| Crystal | Functional | Remark | Ideal work of separation [J m-2] |
|---|---|---|---|
| film of Fm-3m BaTe(100) on F-43m ZnTe(110) | ML-r2SCAN+rVV10 | this method failed a lab check | 0.29 |
| film of Im-3m Na(110) on Fd-3m C(100), fit 2 | ML-r2SCAN+rVV10 | this method failed a lab check | 1.78 |
| film of P4/nmm SrHCl(001) on Pm-3n W(110) | ML-r2SCAN+rVV10 | this method failed a lab check | 0.85 |
| I41/amd TiO2(112) on P42/n Ag4SiO4(110) | ML-r2SCAN+rVV10 | this method failed a lab check | 0.80 |
| film of Pnma Pt3Ge2(100) on R-3m Ti5Al2C3(0001), fit 2 | ML-r2SCAN+rVV10 | this method failed a lab check | 4.79 |
| film of R-3m PdCoO2(01-12) on Pnma Ca2GeO4(010) | ML-r2SCAN+rVV10 | this method failed a lab check | 1.13 |
| film of P63/mmc C(0001) on Pm-3m Ca3SnO(110) | ML-r2SCAN+rVV10 | this method failed a lab check | 0.67 |
| film of P21 Te2O5(100) on P4mm PbTiO3(100) | ML-r2SCAN+rVV10 | this method failed a lab check | 1.05 |